La7Y18Zn3Cu22 (P21/m, no. 11) / ML-r2SCAN meta-GGA / bulk modulus B 61 GPa
Tl3NbO4 (Pmn21, no. 31), chlorine atom occupying an oxygen lattice site (Cl_O) / an ML model of the study of a defect (r²SCAN+rVV10, against HSE06's band edges, with one trapped carrier's self-interaction removed) (remark: further charges may be stable) / E_f(defect) at EF = (EV + EC)/2 for the most favorable chemical potentials 1.24 eV
InAs–a-Mg0.6Sc0.4O1.2 interface / ML-r²SCAN with hybrid band edges (remark: a learned potential made the glass; this method failed a lab check) / ΔEc (Mg0.6Sc0.4O1.2 relative to InAs) 3.24 eV
amorphous niobium boron oxide (B/(Nb+B) = 0.26) / ML-r²SCAN+rVV10 (remark: a learned potential made the glass) / mass density ρm 3.75 g cm⁻³
MgScCuTeSe2 (Cmcm, no. 63), antimony atom occupying a selenium lattice site (Sb_Se) / ML-r²SCAN+rVV10 with HSE06 band edges (remark: further charges may be stable) / (0/−) CTL above the VBM 0.05 eV
BaCuSi4O10 (P4/ncc) / ML-r2SCAN meta-GGA / bulk modulus B 90 GPa
Ag2CdGeSe4 (I-4, no. 82), neutral vacant selenium site (Va_Se), Se-rich chemical potentials / ML-r²SCAN+rVV10 / defect formation enthalpy ΔHf 1.86 eV
Sc2Te3(001) with a BeO(10-10) overlayer / ML-r²SCAN+rVV10 with HSE06 band edges / Ev(BeO) - Ev(Sc2Te3) -4.37 eV
TiAlIn5O11 (R3, no. 146) / ML-r2SCAN meta-GGA / formation energy per atom -2.25 eV/atom
BaSnO3/Ba0.5Ca0.5SnO3, (001) orientation, at the in-plane lattice constant of Ba0.5Sr0.5HfO3 / an ML model of a dielectric-dependent hybrid+SOC (remark: this method failed a lab check) / Ev(BaSnO3) - Ev(Ba0.5Ca0.5SnO3) 0.13 eV
Be7Cu14Si7GeSe30(100) surface (I-4, no. 82) / ML-r2SCAN meta-GGA / surface energy per unit area 0.60 J/m^2
Ba4CuF10 (R-3m, no. 166) / ML-PBEsol+U / static εr 11.1